Machine-learning estimates (not simulated directly)

When the Pt3Si–GaAs(110) interface is calculated with ML-r²SCAN, the specific interfacial energy is 0.46 J/m^2.
We ran ML-r²SCAN on MgBeS2 (Cm) and found that its static dielectric constant ε0 is 7.1.
We ran ML-GGA-PBEsol on the (01-15) surface of Ti9Mn2Be4Fe8 (R-3m) and found that its surface energy γ is 2.96 J/m^2.
When monolayer BiOBr on IrTe2 is calculated with ML-r2SCAN+rVV10 with HSE06 band edges (remark: this method failed a lab check), the ΦBn is 0.17 eV.
When a-MgO-WO3-Al2O3-TeO2 (31 mol% WO3, 7 mol% Al2O3 and 6.4 mol% TeO2, balance MgO) is calculated with ML-r2SCAN+rVV10 (remark: a learned potential made the glass), the formation energy per atom (E_form) is -2.60 eV atom⁻¹.
When SrRh6Al2 (No. 123) is calculated with ML-r²SCAN, the bare plasma frequency ωpl is 3.73 eV.
We ran ML-r²SCAN on ZrBi on Si(001) and found that its specific interfacial energy is 0.47 J/m^2.
We ran ML-HSE06 + spin-orbit coupling on Hg0.6875Zn0.3125Te/Cd0.6875Mg0.3125Se0.1875Te0.8125 on CdTe(001) (remark: this method failed a lab check) and found that its valence band step from Cd0.6875Mg0.3125Se0.1875Te0.8125 to Hg0.6875Zn0.3125Te is 0.59 eV.
We ran an ML model of a dielectric-dependent hybrid + spin-orbit coupling on SrHfO3/KTaO3 on SrHfO3(001) (remark: this method failed a lab check) and found that its valence band step from KTaO3 to SrHfO3 is -0.52 eV.
When Ni3GeB3 (No. 149) is calculated with ML-PBEsol + spin-orbit coupling, the intrinsic resistivity at 300 K is 30.2 μΩ cm.
When Ca3MoN4 (021) (No. 61) is calculated with ML-r²SCAN, the surface energy γ is 1.03 J/m^2.
When the BeAl2O4(101)/Pd(111) interface is calculated with ML-r2SCAN+rVV10 with HSE06 band edges, the ΦBn is 5.28 eV.